At the ML-r²SCAN level, non-crystalline Si0.67Y0.33O0.956N0.586 (remark: a learned potential made the glass) shows an energy of formation per atom of -2.45 eV/atom. At the ML-r²SCAN level, non-crystalline (Y2O3)0.383(Al2O3)0.296(TeO2)0.261(Sc2O3)0.061 (remark: a learned potential made the glass) shows an energy of formation per atom of -3.17 eV/atom. According to ML-r²SCAN, non-crystalline Al0.58Si0.42O1.352N0.239 (remark: a learned potential made the glass) has an energy of formation per atom of -2.70 eV/atom. At the ML-r2SCAN+D3 level, non-crystalline Sb48S52 (at.%) (remark: a learned potential made the glass) shows an energy of formation per atom of -0.16 eV/atom.